Task: estimate the ML-DFT (r2SCAN) result for orthorhombic Al2CoLa5 [#55].
Answer: cohesive energy with spin-orbit coupling 4.11 eV/atom

Task: estimate the ML-DFT (r2SCAN) result for orthorhombic IrNi3Y4 [#25].
Answer: cohesive energy with spin-orbit coupling 5.04 eV/atom

Task: estimate the ML-DFT (r2SCAN) result for ScRh2IrB [P4/mmm].
Answer: cohesive energy with spin-orbit coupling 6.21 eV/atom

Q: What does ML-r2SCAN+rVV10 give for RbNaH2I2Br2 [Pbam]?
A: The cohesive energy with spin-orbit coupling is 2.40 eV/atom.

Q: What does ML-r2SCAN+rVV10 give for Ag5Ge2Te7 [Cc]?
A: The cohesive energy with spin-orbit coupling is 2.87 eV/atom.

Task: estimate the ML-r2SCAN+rVV10 result for tetragonal RuCd2O4 [#121].
Answer: cohesive energy with spin-orbit coupling 4.00 eV/atom

Task: estimate the ML-DFT (r2SCAN) result for trigonal ordered MgAl1.75In0.25Sn2 [#156].
Answer: cohesive energy with spin-orbit coupling 2.86 eV/atom

Task: estimate the ML-DFT (r2SCAN) result for cubic V4SnTe8 [#216].
Answer: cohesive energy with spin-orbit coupling 3.43 eV/atom